ML estimates for possibly hypothetical materials (not first-principles results):

CuNd2RbS4 (Cmcm, No. 63) by ML-r²SCAN and r²SCAN+rVV10 => ε∞ 5.91